Values estimated by a neural network for real and hypothetical materials (not calculations)

| Crystal | Symmetry | System | Theory | Formation energy [eV] |
|---|---|---|---|---|
| Mn4As3 | Cm | neutral Mn vacancy, Mn-rich | ML-DFT (r2SCAN) | 0.6 |
| Co3Fe2Mn | Cmmm, #65 | neutral vacancy on the manganese sublattice, Mn-rich | ML-DFT (r2SCAN) | 2.7 |